Estimated by a model fitted to DFT

formula & space group & case & method & remark & result \\
\hline
zinc-blende ZnTe & - & N on the Te sublattice adjacent to a single W atom replacing Zn & surrogate HSE06 & shallow levels aren't counted & (0/-1) level measured from the valence band maximum 1.33 eV \\
hexagonal La2O3 & - & single Be atom replacing La directly beside Li at a site normally held by La & ML-HSE06 & shallow levels aren't counted & 0/-1 ionization level above the VBM 1.3 eV \\
zinc-blende AlAs & F-43m & complex of Ga occupying one As site and Co at an interstitial site at nearest-neighbour separation & surrogate HSE06 & shallow levels aren't counted & 0/-1 level relative to the VBM 1.05 eV \\
monoclinic ZrO2 & P21/c & interstitial Cr directly beside one Mg atom in place of a host Zr atom & surrogate HSE06 & shallow levels aren't counted & +1/0 thermodynamic level (from VBM) 2.54 eV \\
zinc-blende ZnSe & - & Zn monovacancy and O substituting for Se side by side & estimated HSE06 & shallow levels aren't counted & transition level above valence band (0/-1) 0.63 eV \\
HfZrO4 & Pc & substitutional Ge on the Hf sublattice beside Ga substituting for Zr, an ordered alloy & ML-HSE06 & shallow levels aren't counted & ε(0/-1) referenced to the valence band edge 0.94 eV \\
fluorite CeO2 & - & Fe on the Ce sublattice adjacent to an interstitial H atom & ML-HSE06 & shallow levels aren't counted & +2/+1 charge-state transition energy above the VBM 0.78 eV \\
Si2N2O & Cmc21 & one Mn atom in place of a host Si atom with substitutional F on the N site as its nearest neighbour & ML-HSE06 & shallow levels aren't counted & thermodynamic +1/0 level above the valence band 2.93 eV \\
cubic Sc2O3 & Ia-3 & Se on O's site next to Se on O's site & ML-estimated HSE06 & shallow levels aren't counted & transition level above valence band (0/-1) 5.57 eV \\
BN & F-43m & Be_i-Cr_i pair & ML-estimated HSE06 & shallow levels aren't counted & +2/+1 level, VBM-referenced 3.3 eV \\
monoclinic HfO2 & - & interstitial K as a nearest neighbour of substitutional As on the Hf site & surrogate HSE06 & shallow levels aren't counted & 0/-2 thermodynamic level (from VBM) 4.45 eV \\
diamond & - & single Cl interstitial next to one Sn atom in place of a host C atom & ML-HSE06 & shallow levels aren't counted & ε(0/-1) referenced to the valence band edge 4.11 eV \\
Si-I & - & nearest-neighbour pair of Ta on the Si sublattice and an extra Co atom between lattice sites & surrogate HSE06 & shallow levels aren't counted & +2/+1 level relative to the VBM 0.55 eV \\
cubic GaSb & - & nearest-neighbour configuration of As at a site normally held by Ga and a single La atom replacing Ga & ML-HSE06 & shallow levels aren't counted & (+2/+1) level measured from the valence band maximum 0.28 eV \\
bixbyite In2O3 & - & one K atom in place of a host In atom immediately neighbouring F at a site normally held by O & ML-HSE06 & shallow levels aren't counted & thermodynamic +2/+1 level above the valence band 0.09 eV \\
cubic Y2O3 & Ia-3 & Ti at an Y site next to a Be_i interstitial & ML-predicted HSE06 & shallow levels aren't counted & ε(+1/0) above the valence band maximum 4.46 eV \\
sapphire (Al2O3) & - & substitutional Li on the Al sublattice beside a Ga atom occupying an Al site & ML-HSE06 & shallow levels aren't counted & (0/-1) level measured from the valence band maximum 1.19 eV \\
rutile SnO2 & - & first-neighbour pair formed by In substituting for Sn and In occupying one Sn site & ML-HSE06 & shallow levels aren't counted & energy of the 0/-1 transition above the valence band top 0.92 eV \\
zircon-type HfSiO4 & - & vacant hafnium site beside carbon replacing an oxygen atom & ML-estimated HSE06 & shallow levels aren't counted & transition level above valence band (-3/-4) 4.89 eV \\
anatase TiO2 & - & extra, interstitial Na atom beside an Y_Ti substitution & surrogate HSE06 & shallow levels aren't counted & ε(+1/0) − E_V 0.9 eV \\
β-Ga2O3 & - & manganese in place of one gallium atom paired with a sodium atom at an interstitial site & ML-predicted HSE06 & shallow levels aren't counted & transition level above valence band (+2/+1) 1.28 eV \\
zinc-blende GaAs & - & hydrogen atom at an interstitial site beside beryllium in place of one gallium atom & surrogate HSE06 & shallow levels aren't counted & ε(0/-2) above the valence band maximum 1.34 eV \\
zinc-blende ZnS & - & Ag on Zn's site next to Mg on Zn's site & estimated HSE06 & shallow levels aren't counted & transition level for +1/0 relative to the VBM 0 eV \\
α-quartz SiO2 & - & complex of carbon substituting for oxygen and copper substituting for silicon & ML-predicted HSE06 & shallow levels aren't counted & transition level above valence band (+2/+1) 2.01 eV \\
wurtzite GaN & - & 1NN complex of an empty Ga lattice site with substitutional Si on the N site & ML-predicted HSE06 & shallow levels aren't counted & ε(0/-2) referenced to the valence band edge 2.44 eV \\
rhombohedral LaAlO3 & - & As_La-Cl_O pair & ML-HSE06 & shallow levels aren't counted & +3/+1 level relative to the VBM 2.27 eV \\
wurtzite ZnO & - & Fe occupying one Zn site immediately neighbouring the Re-on-Zn substitution & ML-estimated HSE06 & shallow levels aren't counted & thermodynamic charge transition level (+4/+3) from the valence band 0.37 eV \\
zinc-blende InP & F-43m & interstitial Ni directly beside the Cd_In substitutional defect & ML-HSE06 & shallow levels aren't counted & thermodynamic 0/-1 level above the valence band 0.78 eV \\
wurtzite BeO & - & Cu on Be's site next to Te on O's site & ML-predicted HSE06 & shallow levels aren't counted & E(+3/+2) − E_VBM 1.05 eV \\
ZrSiO4 & I41/amd & substitutional S on the O site as a nearest neighbour of interstitial H & surrogate HSE06 & shallow levels aren't counted & (+5/+3) level measured from the valence band maximum 0.52 eV \\
tungstenite (WS2) & P63/mmc & complex of the Cu_i defect and Be at an interstitial site at nearest-neighbour separation & estimated HSE06 & shallow levels aren't counted & ε(+1/0) referenced to the valence band edge 1.24 eV \\
wurtzite AlN & P63mc & Mo on Al's site next to Y on Al's site & estimated HSE06 & shallow levels aren't counted & transition level above valence band (+1/0) 3.33 eV \\